Rough figures, taken from calculations and perturbed at random.

For a gallium nitride channel with an amorphous Y0.8Ti0.2O1.6 dielectric (remark: a learned potential made the glass), the approximate r²SCAN with hybrid band edges hole barrier is about 1.28 eV.
Using approximate r2SCAN meta-GGA, we find that the segregation energy (from the interior of Si0.5Ge0.5) for Tl_Ge or Tl_Si at the Si0.5Ge0.5/Si(001) interface (incorporated dose: 0.84x10^14 at/cm2) (remark: the alloy is an ordered stand-in) is about 0.1 eV.
Within approximate r²SCAN+rVV10 with HSE06 band edges, the valence offset (film less substrate) for P63mc AlN(11-20) on P42/nmc HfO2(100) comes to about 1.7 eV.
Using approximate HSE06 + SOC, we find that the hole barrier from the first layer into the second for Al0.25Ga0.75As0.1875P0.8125/AlAs0.125P0.875 on AlAs0.125P0.875(110) is about 0.6 eV.
The approximate HSE06 hybrid DFT functional places the binding energy (positive if they attract) (between neutral defects) for Hf on Al's site next to a vacancy of Al in theta-Al2O3 (C2/m) at 4.74 eV.
If you need the electron barrier from the first layer into the second for GaAsP (37.5% P)/aluminum phosphide, strained to Al0.1875Ga0.8125P (001), approximate HSE06 + SOC gives -0.7 eV.
Our approximate r2SCAN meta-GGA estimate of the upper bound on the migration barrier (in all three dimensions) for Fe_i diffusion in hexagonal beryllia (P63mc, wurtzite, net charge 0, unpaired electrons: 2) is about 0.60 eV.
Next is As on N's site next to a vacancy of Ga in wurtzite GaN (P63mc) (remark: As_N–v_Ga can rearrange into a lower defect), where approximate HSE06 hybrid DFT puts the binding energy (positive if they attract) (Fermi level at the conduction band's bottom) at about 1.9 eV.
The approximate PBE0 result for the binding energy (positive if they attract) (F_O(+1) + v_Zn(-2) → F_O–v_Zn(-1)) of the F-vacancy pair (F_O–Vac_Zn) in wurtzite zinc(II) oxide (P63mc) is about 2.0 eV.
